Approximate values from a learned model for possibly hypothetical materials:

Compound  Method  Remark  Work of separation [J/m²]
P63/mmc Hf2S(0001) on R-3m Sb2Te3(0001)  ML-r²SCAN+rVV10  this method failed a lab check  2.42
CaF2(110)/tetragonal ZrO2(100) junction  ML-r²SCAN+rVV10  this method failed a lab check  1.79
NbAu2(11-20)/BaSnF6(10-10) junction  ML-r²SCAN+rVV10  this method failed a lab check  1.06
hexagonal CdS(11-20)/trigonal La2O3(0001) junction  ML-r²SCAN+rVV10  this method failed a lab check  0.71
Ir(110)/CaZnF4(112) junction  ML-r²SCAN+rVV10  this method failed a lab check  1.07
MoSe2(0001)/AgCl(100) junction, coincidence cell 2  ML-r²SCAN+rVV10  this method failed a lab check  0.41
Ge(100)/Rb2P3(011) junction  ML-r²SCAN+rVV10  this method failed a lab check  0.76
Fm-3m Ag(100) on R-3m TlBiS2(10-14)  ML-r²SCAN+rVV10  this method failed a lab check  1.01
Pnma BaCl2(001) on R-3m RbSmO2(0001)  ML-r²SCAN+rVV10  this method failed a lab check  0.37
AlInP2(100) [zincblende (110)]/As2Se3(010) junction  ML-r²SCAN+rVV10  this method failed a lab check  0.43
ZnGeN2(010)/CaGeN2(110) junction  ML-r²SCAN+rVV10  this method failed a lab check  2.71
Pnma Ni2Ge(001) on Fm-3m Cu(100)  ML-r²SCAN+rVV10  this method failed a lab check  3.35
FeRh(110)/tetragonal BaTiO3(100) junction  ML-r²SCAN+rVV10  this method failed a lab check  1.95
Mg2GeO4(110)/hexagonal ZnS(0001)A junction  ML-r²SCAN+rVV10  this method failed a lab check  2.06
I-4 Ni3P(110) on P63/mmc NiSb(10-11)  ML-r²SCAN+rVV10  this method failed a lab check  2.45
CaO2(001)/rhombohedral LaAlO3(0001) junction, coincidence cell 3  ML-r²SCAN+rVV10  this method failed a lab check  0.70
NbIr3(111)/AlNbO4(001) junction  ML-r²SCAN+rVV10  this method failed a lab check  1.43
AuSn(0001)/NaBr(100) junction, coincidence cell 2  ML-r²SCAN+rVV10  this method failed a lab check  0.35
Fe2B(101)/Hf3Si2(100) junction  ML-r²SCAN+rVV10  this method failed a lab check  4.25
I4/mmm Ba2SnO4(001) on P63/mmc Mg(0001)  ML-r²SCAN+rVV10  this method failed a lab check  0.68
Sn(110)/Ba2ZnBi2(110) junction  ML-r²SCAN+rVV10  this method failed a lab check  0.81
YOF(0001)/ThN(111) junction  ML-r²SCAN+rVV10  this method failed a lab check  1.06
SrCl2(111)/Li3TaO4(001) junction  ML-r²SCAN+rVV10  this method failed a lab check  0.53
Im-3m Na(110) on Fm-3m NaCl(100)  ML-r²SCAN+rVV10  this method failed a lab check  0.16